ML-r2SCAN+rVV10 predicts that C12Ni36GaI3O6S6 [R-3] has a predicted SOC-corrected band gap of 0.01 eV. ML-hybrid DFT (HSE06) gives CaAgPaS4 [Imma] a predicted SOC-corrected band gap of 2.25 eV. ML-DFT (r2SCAN) gives KOsO3As [Pnma] a predicted SOC-corrected band gap of 1.92 eV. ML-DFT (r2SCAN) predicts that SrRh2As2 [P4/nmm] has a predicted SOC-corrected band gap of 0.00 eV.